SnO(001) covered by V2O5(001) by ML-r²SCAN+rVV10 -> closest atomic contact across the interface 2.78 Å
CsHf6Se8 in Pc by ML-GGA-PBEsol -> average volume per atom 23.2 A^3/atom
Ni2HgTe3 in Cc by ML-r²SCAN+rVV10 shifted to the HSE06 gap -> ideal PCE at 0.5 μm absorber thickness (direct transitions only) 12.2 %
Na6Cu9Rh7O32 in R-3m by ML-r²SCAN+U -> site magnetic moment (max.) 0.88 μ_B
Ca10CuZn4W5O30 in C2/m by ML-r²SCAN -> average volume per atom 11.7 A^3/atom
La11V8N19 in R3m by ML-r²SCAN -> spin polarization ratio at the Fermi energy (absolute value) 1.7 %
NaLiLaYTi3O10 in P-1 by ML-r²SCAN -> ε_ion 39.8
KZn2CuF7 in P-1 by ML-r²SCAN -> vibrational free energy at 298 K 3 meV per atom